Compound & Symmetry & Theory & Estimated band gap [eV] \\
\hline
Li$_5$NbO$_4$ & P1 & ML-HSE & 1.95 \\
K$_2$BiYTe$_4$ & C2/m & ML-HSE & 2.18 \\